In place of calculations or measurements, all entries below give a machine-learned model's estimate of what the named method would yield. Some random noise has been added.

With the ML-predicted hybrid DFT (HSE06) functional, the pair binding energy (neutral pair from neutral constituents, positive means attraction) for Sb on Ge's site next to interstitial Ag in diamond-cubic Ge (Fd-3m) works out to about 0.3 eV.
Question: For the Ag–Zr complex (Ag$_{Ge}$–Zr$_{Si}$) in zinc-blende Si$_{0.5}$Ge$_{0.5}$ (alloy in an ordered configuration), what is the pairing energy (positive = bound) for neutral pair from neutral constituents in ML-predicted hybrid DFT (HSE06)? Answer: about 1.2 eV.
Turning to Sc on Ge's site next to Se on Si's site in zinc-blende SiGe (F-43m, an ordered alloy), the ML-predicted hybrid DFT (HSE06) binding energy (positive if they attract) (between neutral defects) amounts to about 2.6 eV.
For a substitutional Sr atom paired with B at an interstitial site in diamond-cubic Ge, the binding energy of the complex (neutral pair from neutral constituents, energy cost of separating the pair) expected from ML-predicted hybrid DFT (HSE06) is 2.2 eV.
For interstitial Pt next to interstitial Ru in diamond-cubic Ge (Fd-3m), the binding energy (positive if they attract) (between neutral defects) expected from ML-predicted hybrid DFT (HSE06) is 0.7 eV.
If you need the interstitial binding energy (relative to the existing neutral cluster and a distant neutral interstitial, positive if bound) for the defect in diamond-cubic Ge made by adding a single Ru interstitial to a dopant-vacancy complex of composition Sn2V, ML-predicted hybrid DFT (HSE06) gives 2.8 eV.
ML-predicted hybrid DFT (HSE06) | the As3V complex in diamond cubic Si after capturing a single S interstitial | attachment energy (one extra neutral interstitial joining a neutral cluster, positive if bound) | 2.2 eV
With the ML-predicted hybrid DFT (HSE06) functional, the binding energy (positive if they attract) (between neutral defects) for the C–Ag complex (Cᵢ–Agᵢ) in diamond cubic silicon (Fd-3m) works out to 1.2 eV.
Next is F on Ge's site next to N on Ge's site in diamond-cubic Ge (Fd-3m), where ML-predicted hybrid DFT (HSE06) puts the pair binding energy (neutral defects, > 0 is attractive) at about 2.0 eV.
Property: E$_{bind}$ (neutral defects, positive = bound); system: the Se-Y pair (Se$_\text{Ge}$–Y$_\text{Ge}$) in zinc blende Si$_{0.5}$Ge$_{0.5}$ (an ordered alloy); ML-predicted hybrid DFT (HSE06) value: 1.5 eV.
The value we adopt for the ML-predicted hybrid DFT (HSE06) binding energy E_b (positive if bound) for neutral defects of the Cr interstitial adjacent to the Au interstitial in α-Ge is 0.7 eV.
Q: What is the ML-predicted hybrid DFT (HSE06) sequential binding energy (energy with which the preformed neutral cluster holds one further neutral interstitial) for interstitial Zn trapped by a vacancy with three Zn on neighbouring lattice sites in silicon? A: 3.23 eV.
The ML-predicted hybrid DFT (HSE06) data give the complex binding energy (neutral defects, > 0 is attractive) for Re on Ge's site next to interstitial Cr in diamond-cubic Ge (Fd-3m) as 2.4 eV.
When a single SbMgV defect in Ge is treated with ML-predicted hybrid DFT (HSE06), the cluster binding energy (isolated neutral vacancy and dopants minus the neutral cluster) is 3.44 eV.
In ML-predicted hybrid DFT (HSE06), the binding energy Eb (neutral defects, > 0 is attractive) associated with In on Si's site next to Zr on Si's site in zinc-blende SiGe (F-43m, an ordered alloy) is about 0.2 eV.
With the ML-predicted hybrid DFT (HSE06) functional, the neutral-interstitial binding energy for interstitial Cl added to a dopant-vacancy complex of composition P2V in diamond-cubic Ge works out to about 2.96 eV.
Modelling α-Ge containing interstitial Ti attached to the vacancy-centred Sn2V cluster with ML-predicted hybrid DFT (HSE06), one finds that the neutral-interstitial binding energy is 1.9 eV.
